Properties predicted by machine learning

ML-DFT-r2SCAN run on Zn–Ga–Y–O glass (35.3 at.% Zn, 6.6 at.% Ga, 5.2 at.% Y and 52.9 at.% O) (remark: a learned potential made the glass) finished: static dielectric constant ε0 = 13
ML-DFT-r2SCAN run on Si–Pb–La–O glass (29.5 at.% Si, 3.1 at.% Pb, 2.1 at.% La and 65.3 at.% O) (remark: a learned potential made the glass) finished: static dielectric constant ε0 = 5.6
ML-DFT-r2SCAN run on Si–K–P–Na–O glass (15.9 at.% Si, 12.4 at.% K, 8.9 at.% P, 1.6 at.% Na and 61.2 at.% O) (remark: a learned potential made the glass) finished: static dielectric constant ε0 = 5.5
ML-DFT-r2SCAN run on Sn–Si–O glass (30.3 at.% Sn, 3 at.% Si and 66.7 at.% O) (remark: a learned potential made the glass) finished: static dielectric constant ε0 = 14
ML-DFT-r2SCAN run on Si–La–Hf–O glass (13.4 at.% Si, 11.3 at.% La, 10.6 at.% Hf and 64.8 at.% O) (remark: a learned potential made the glass) finished: static dielectric constant ε0 = 14
ML-DFT-r2SCAN run on Ta–Y–O glass (23.1 at.% Ta, 7.7 at.% Y and 69.2 at.% O) (remark: a learned potential made the glass) finished: static dielectric constant ε0 = 19
ML-DFT-r2SCAN run on amorphous Si39In36Zn25 oxide (remark: a learned potential made the glass) finished: static dielectric constant ε0 = 10
ML-DFT-r2SCAN run on amorphous Mg38La33Zn23Si6 oxide (remark: a learned potential made the glass) finished: static dielectric constant ε0 = 17